Estimates from a network trained on simulations for real and hypothetical materials.

Q: What does ML-r2SCAN give for NdCo2Si2 (P-1, no. 2) (remark: probably metallic, and in good metals electrons carry most of the heat)?
A: The κ_min is 1.13 W/m·K.

Task: estimate the ML-r²SCAN+rVV10 result for MnNb6Cd6 (C2/m).
Answer: electronic density of states N(E_F) with SO coupling 0.580 per eV per atom

Q: What does ML-r2SCAN give for Y2AgIn (Amm2, no. 38)?
A: The ε_2^inter(0.5 eV) is 48.

Task: estimate the ML-r2SCAN result for SbMg2InO6 (R3).
Answer: largest longitudinal piezoelectric modulus d 2.3 pC/N